Properties predicted by machine learning (not calculations).

We ran ML-r²SCAN on HfPd4Cd (F-43m) and found that its bulk modulus is 168 GPa. We ran ML-GGA-PBEsol on MnPdTe2(11-20) (R3m) and found that its work function is 4.93 eV. When Ga22Ge47S31 glass is calculated with ML-r2SCAN+D3 (remark: a learned potential made the glass), the formation energy is -0.27 eV/atom. When La4Yb3RuRh7 (P3m1) is calculated with ML-r²SCAN, the plasma frequency is 2.31 eV.